Estimates, from a fitted model

Each compound, then its ML-estimated band gap [eV]
Fe3O4V, 1.20
AlSiSe3, 2.62
Cs0.06Ni0.94O (cesium nickel oxide) (R-3m, no. 166), 3.46
Tm0.4CdIn1.6Se4 (thulium cadmium indium selenide) (P-42m, no. 111), 1.62
K0.8Fe1.6Se1.92Te0.08, 0.57
H4C0.97Cu0.03N2O, 3.98
CsGeP3Se5S5, 2.36
Li3GaN1.3Sb0.7, 1.46
Zn0.55Ga0.57As0.45S0.43, 1.81
CeRuAs2O8, 2.43
Mn0.07Pb0.93Te (manganese lead telluride), 0.39
Sc2ZnTe2.99Se1.01, 0.73
K2Hg3Ge2O8, 2.97
Sr0.8Ca1.2CrTaO6, 2.76
BI0.68Br0.32, 3.23
Li3SbSe3, 2.03
Na0.85Rb0.15SnSbS4, 1.95
Si6Se7 (P21/m), 1.93
Cs2PdB2 (cesium palladium boride), 1.83
Si0.98Sn0.02 (Fd-3m, no. 227), 1.06
La2Hg3AsS4Br7, 2.77
GaRbSe2, 2.71
GaP0.2Sb0.8, 0.87
B0.92P0.08, 2.70